Formula  Symmetry  Method  Static dielectric constant
Cs3TlSb2  P4_2nm  ML-r2SCAN and r2SCAN+rVV10  11